ZrGe on a ZnO(0001) substrate; ML-r²SCAN with HSE06 band edges (remark: this method failed a lab check); electron barrier -0.77 eV
NiSb on a GaSb(100) substrate; ML-r²SCAN with HSE06 band edges (remark: this method failed a lab check); electron barrier 0.43 eV